A fitted model's guesses.

When Y2Ni2Hf (space group I4/mmm) is calculated with ML-PBEsol with spin–orbit coupling, the intrinsic resistivity at 300 K is 48 μΩ·cm.
We ran ML-r2SCAN+rVV10 on melt-quenched amorphous HfO1.634N0.244 (remark: a learned potential made the glass) and found that its formation energy per atom is -3.45 eV per atom.
When the (1 -2 1) facet of W2MnNa2O8 (space group P-1) is calculated with ML-r2SCAN+U, the E_surf is 0.59 J m⁻².
When MnRbCsTe2 (space group I-4m2) is calculated with ML-r2SCAN+rVV10, the average electron effective mass is 1.48 mₑ.
We ran ML-r²SCAN on Al2O3 covered by Al3Cd, interfacial oxygen 4.5 nm⁻² (remark: a learned potential made the glass) and found that its work of separation W_sep without relaxation is 2.69 J m⁻².
We ran ML-r2SCAN+rVV10 on Mg3SiPN5 (space group P21/c) and found that its predicted band gap Eg is 4.04 eV.
When the InAs/In0.3125Al0.6875As0.25Sb0.75 heterojunction, (001) orientation, at the in-plane lattice constant of InAs is calculated with ML-HSE06 with spin–orbit coupling (remark: this method failed a lab check), the valence band offset ΔEv (positive if lower in In0.3125Al0.6875As0.25Sb0.75) is -0.28 eV.
We ran ML-r²SCAN on IrNSe (space group Pca21) and found that its effective hole mass is 0.61 mₑ.
When melt-quenched amorphous 52.7Al2O3·22.9MgO·16.8HfO2·7.6SiO2 is calculated with ML-r2SCAN with HSE06's shift (remark: a learned potential made the glass; this method failed a lab check), the predicted Tauc-plot optical bandgap is 5.82 eV.
When the V_F defect in CrTlF4 (space group C2/c) (growth conditions most conducive to defect formation) is calculated with ML-r2SCAN with HSE06 band edges (remark: further charges may be stable), the formation energy for EF in the middle of the band gap is 0.98 eV.
When ilmenite-type CaSnO3(01-12) with an orthorhombic GeS(001) overlayer is calculated with ML-r2SCAN+rVV10 (remark: this method failed a lab check), the interface separation energy is 0.72 J m⁻².
We ran ML-r2SCAN+rVV10, quasi-harmonic to first order on Cu5FeS4 (space group R3m) and found that its average linear CTE at 300 K (r2SCAN) is 13.8 ppm/K.
We ran ML-r²SCAN on Rh5Sr2SiB2 (space group P4/mbm) and found that its shear modulus G is 75 GPa.
When Al(111) on K-ended KMgF3(001) (cubic perovskite structure) is calculated with ML-r2SCAN+rVV10 with HSE06 band edges, the electron barrier height is 3.66 eV.
When the (105) surface of NiRh2Ge2 (space group I4/mmm) is calculated with ML-r²SCAN, the electron work function is 4.78 eV.
We ran ML-r2SCAN with hybrid band edges on the Sm0.7Ca0.3O1.35/GaN insulator-semiconductor interface (remark: a learned potential made the glass; this method failed a lab check; 4f levels left out) and found that its conduction band offset ΔEc (positive if lower in GaN) is 1.22 eV.
We ran ML-r²SCAN on IrNi3 (space group Pmmn) and found that its predicted band gap Eg is 0.00 eV.
When Pt2Pd8Rh (space group C2/m) is calculated with ML-r²SCAN, the formation energy per atom is 0.01 eV per atom.
When the (001) surface of BeSnAsP (space group I212121) (from the bulk band edges) is calculated with ML-r²SCAN, the ionisation energy is 5.20 eV.
When Sb on Ni's site in CuNiSbS4 (space group Imma) (in the growth that favours it most) is calculated with ML-r2SCAN with HSE06 band edges (remark: further charges may be stable), the formation energy for EF in the middle of the band gap is 0.47 eV.
We ran ML-r2SCANh on B5C2 (space group Cc) and found that its formation energy per atom is -0.13 eV per atom.
When a dilute Si dopant in fcc zinc is calculated with ML-r²SCAN, the solution energy relative to the elemental solute is 0.87 eV.
When NbAl3Ba3Si2O14 (space group P321) is calculated with ML-r²SCAN, the ε_inf is 3.19.
When melt-quenched amorphous 66.7ZnO·20.3HfO2·6.8K2O·6.2In2O3 is calculated with ML-r²SCAN (remark: a learned potential made the glass), the static dielectric constant ε0 is 13.7.